Values estimated by a neural network for known or invented materials:

According to ML-r2SCAN+rVV10 with HSE06 band edges, monolayer WSi2N4 on Sn(101) (remark: this method failed a lab check) has an n-type Schottky barrier of 1.09 eV. According to ML-r2SCAN+rVV10 with HSE06 band edges, single-layer MoSSe (Se side down)/Td-WTe₂ (remark: this method failed a lab check) has an n-type Schottky barrier of 0.97 eV. According to ML-r2SCAN+rVV10 with HSE06 band edges, monolayer phosphorene on Rh(110) (remark: this method failed a lab check) has an n-type Schottky barrier of 0.62 eV. According to ML-r2SCAN+rVV10 with HSE06 band edges, monolayer BiOBr on NbS2 (remark: this method failed a lab check) has an n-type Schottky barrier of 1.37 eV.